Surrogate-model predictions

According to ML-estimated hybrid DFT (HSE06), the Ta–Lu complex (TaHf–LuHf) in polar orthorhombic HfO2 (space group Pca2_1) (remark: shallow levels aren't counted) has a transition level ε(0/-) measured from the VBM of 4.82 eV.

According to surrogate hybrid DFT (HSE06), K on Zn's site next to N on Te's site in ZnTe (space group F-43m) (remark: shallow levels aren't counted) has a transition level ε(0/-) measured from the VBM of 0.43 eV.

At the surrogate hybrid DFT (HSE06) level, Br on C's site next to Sn on C's site in C (space group Fd-3m) shows an association energy (Br_C (q = +2) + Sn_C (q = 0) -> (Br_C-Sn_C) (q = +2), > 0 is attractive) of -0.41 eV.

According to ML-predicted hybrid DFT (HSE06), the Si–Al complex (SiO–AlGa) in beta-Ga2O3 has an association energy (Fermi energy at the conduction band edge, > 0 is attractive) of -0.27 eV.

According to ML-estimated hybrid DFT (HSE06), the Co–La complex (Co_i–La_Hf) in HfSiO4 (space group I4_1/amd) has an association energy (La_Hf (q = -1) + Co_i (q = 0) -> (La_Hf-Co_i) (q = -1), > 0 is attractive) of 0.3 eV.

At the ML-predicted hybrid DFT (HSE06) level, the Se–S complex (SeN–SN) in w-AlN shows an association energy (S_N (q = 0) + Se_N (q = +1) -> (S_N-Se_N) (q = +1), > 0 is attractive) of 0.04 eV.

According to surrogate DFT (r2SCAN), Cu diffusing interstitially in bixbyite Y2O3 (2+ charge state) has a migration barrier of 0.89 eV.

According to ML-hybrid DFT (HSE06), As on N's site next to F on N's site in wurtzite GaN (space group P63mc) has an association energy (As_N (q = 0) + F_N (q = 0) -> (As_N-F_N) (q = 0), > 0 is attractive) of 0.84 eV.

According to ML-estimated hybrid DFT (HSE06), Ga on Si's site next to interstitial vanadium (V, which isn't a vacancy) in diamond cubic Si (space group Fd-3m) has an association energy (Fermi energy at mid-gap, > 0 is attractive) of 0.97 eV.

At the ML-hybrid DFT (HSE06) level, Li on Al's site next to N on O's site in alpha-Al2O3 (space group R-3c) (remark: shallow levels aren't counted) shows a transition level ε(0/-) measured from the VBM of 2.38 eV.

At the ML-predicted hybrid DFT (HSE06) level, Pd diffusing interstitially in rhombohedral LaAlO3 (1+ charge state) shows a migration barrier of 1.71 eV.

At the ML-predicted DFT (r2SCAN) level, vacancy-assisted diffusion of substitutional C on O sites in rutile GeO2 (neutral charge state) shows a migration barrier of 2.89 eV.